Estimated by a model fitted to DFT

| formula | functional | remark | result |
|---|---|---|---|
| KI(110) (Fm$\bar{3}$m) deposited on GeTe(11$\bar{2}$0) (R3m) | ML-estimated r2SCAN+rVV10 | - | work per unit area to separate the interface into two free surfaces 0.26 J m-2 |
| PtGe$_2$(010) (Pnnm) deposited on AgGaTe$_2$(110) (I$\bar{4}$2d) | ML-estimated r2SCAN+rVV10 | this method failed a lab check: work of separation | work per unit area to separate the interface into two free surfaces 1.06 J m-2 |
| Hf$_2$Te(001) (C2/m) deposited on Pd$_{16}$S$_7$(110) (I$\bar{4}$3m) | ML-estimated r2SCAN+rVV10 | - | work per unit area to separate the interface into two free surfaces 2.3 J m-2 |
| GaS(0001) (P6$_3$/mmc) deposited on Nd$_2$O$_2$S(0001) (P$\bar{3}$m1) | ML-estimated r2SCAN+rVV10 | - | work per unit area to separate the interface into two free surfaces 0.36 J m-2 |
| Im-3m Ta(100) on P63/mmc Tm(10-10) | ML-estimated r2SCAN+rVV10 | - | work per unit area to separate the interface into two free surfaces 3.14 J m-2 |
| PtTe$_2$(0001) (P$\bar{3}$m1) deposited on LaOF(101) (P4/nmm) | ML-estimated r2SCAN+rVV10 | this method failed a lab check: work of separation | work per unit area to separate the interface into two free surfaces 0.45 J m-2 |
| YCuS$_2$(001) (Pnma) deposited on KYS$_2$(0001) (R$\bar{3}$m) | ML-estimated r2SCAN+rVV10 | - | work per unit area to separate the interface into two free surfaces 0.62 J m-2 |
| YH$_2$(111) (Fm$\bar{3}$m) deposited on Cu(110) (Fm$\bar{3}$m) | ML-estimated r2SCAN+rVV10 | - | work per unit area to separate the interface into two free surfaces 1.91 J m-2 |
| SiO$_2$(10$\bar{1}$0) (P3$_2$21) deposited on NiBr$_2$(0001) (R$\bar{3}$m) | ML-estimated r2SCAN+rVV10 | - | work per unit area to separate the interface into two free surfaces 0.22 J m-2 |
| Pnma NiGe(001) on Pbam Ti9Se2(010) | ML-estimated r2SCAN+rVV10 | - | work per unit area to separate the interface into two free surfaces 2.29 J m-2 |
| P63/mmc Pm(0001) on P-31m InSiTe3(0001) | ML-estimated r2SCAN+rVV10 | this method failed a lab check: work of separation | work per unit area to separate the interface into two free surfaces 1.95 J m-2 |
| Sn(100) on ZnTiO$_3$(0001) | ML-estimated r2SCAN+rVV10 | this method failed a lab check: a work of adhesion's change between two substrates | reversible work per unit area to separate the interface into two free surfaces 0.62 J m-2 |